## monolayer PdS2 on HfSiS
ML-r²SCAN+rVV10 with HSE06 band edges results
remark: this method failed a lab check
n-type Schottky barrier height: 0.76 eV

## Rh(111)/1L-HfS2 contact
ML-r²SCAN+rVV10 with HSE06 band edges results
remark: this method failed a lab check
n-type Schottky barrier height: 0.55 eV

## Ni(111)/1L-PdS2 contact
ML-r²SCAN+rVV10 with HSE06 band edges results
remark: this method failed a lab check
n-type Schottky barrier height: 0.78 eV

## TiTe2/1L-GaTe contact
ML-r²SCAN+rVV10 with HSE06 band edges results
remark: this method failed a lab check
n-type Schottky barrier height: 1.33 eV

## NiSi2(110)/1L-PdSe2 contact
ML-r²SCAN+rVV10 with HSE06 band edges results
remark: this method failed a lab check
n-type Schottky barrier height: 0.96 eV

## In(101)/1L-InSe contact
ML-r²SCAN+rVV10 with HSE06 band edges results
remark: this method failed a lab check
n-type Schottky barrier height: 0.11 eV

## monolayer HfS2 on PtTe2
ML-r²SCAN+rVV10 with HSE06 band edges results
remark: this method failed a lab check
n-type Schottky barrier height: 0.25 eV

## PdBi2/1L-BiOBr contact
ML-r²SCAN+rVV10 with HSE06 band edges results
remark: this method failed a lab check
n-type Schottky barrier height: -0.44 eV

## monolayer PdSe2 on NiSi2(111)
ML-r²SCAN+rVV10 with HSE06 band edges results
remark: this method failed a lab check
n-type Schottky barrier height: 0.98 eV

## IrO2(110)/1L-SnSe2 contact
ML-r²SCAN+rVV10 with HSE06 band edges results
remark: this method failed a lab check
n-type Schottky barrier height: 0.49 eV

## monolayer BiOI on As(0001)
ML-r²SCAN+rVV10 with HSE06 band edges results
remark: this method failed a lab check
n-type Schottky barrier height: -0.18 eV

## NiTe2/1L-h-BN contact
ML-r²SCAN+rVV10 with HSE06 band edges results
remark: this method failed a lab check
n-type Schottky barrier height: 3.41 eV